# Estimates from a network trained on simulations for known or invented materials

crystal	symmetry	method	mean atomic volume [Å³/atom]
Sc8Nb4Zn9Cu15	C2/m	ML-DFT (r2SCAN)	15.2
RaPt4W3Ag8	R-3m	ML-DFT (r2SCAN)	19.1